{"formula": "ordered Mg4InSe3.5S1.5", "sg": "Imm2, no. 44", "xc": "ML-r2SCAN shifted to the HSE06 gap", "ideal solar conversion efficiency of a 0.5 micron thick PV cell without phonon-assisted absorption [%]": 16.4}
{"formula": "C16H17ClO4", "sg": "P-1, no. 2", "xc": "ML-r2SCAN+rVV10", "E(VB) − E(VB−1) [eV]": 0.022}